Estimated by a model fitted to DFT

compound, space group, case, theory, result
InP, F-43m, "vanadium interstitial migration, zinc-blende, charge state +2", ML-predicted r2SCAN, migration barrier 1.36 eV
rock-salt MgO, -, Cr_int in charge state +2, ML-predicted r2SCAN, migration barrier 0.94 eV
La2O3, P-3m1, "Cl atom at an interstitial site, q = +1, hexagonal", ML-r2SCAN, migration barrier 1.2 eV
ZnTe, -, "Si_Zn-V_Zn pair [0], zinc-blende", ML-estimated HSE06, energy barrier for diffusion (excluding formation) 1.96 eV